SrAs2B4O10 in #14, Sn(As) | ML-r2SCAN with HSE06 band edges (remark: further charges may be stable) | (-/0) acceptor level above the valence band 2.41 eV
RbNaY2O4 in #194, Y(Na) | ML-hybrid DFT (HSE06) (remark: further charges may be stable) | (-/0) acceptor level above the valence band 5.22 eV
Th(CO3)2 in #15, Mg(O) | ML-r2SCAN with HSE06 band edges (remark: further charges may be stable) | (-/0) acceptor level above the valence band 4.78 eV
BaSm<sub>2</sub>PtO<sub>5</sub> in P4/mbm, Mg on the Sm site | ML-hybrid DFT (HSE06) (remark: further charges may be stable; 4f levels left out) | (-/0) acceptor level above the valence band 0.41 eV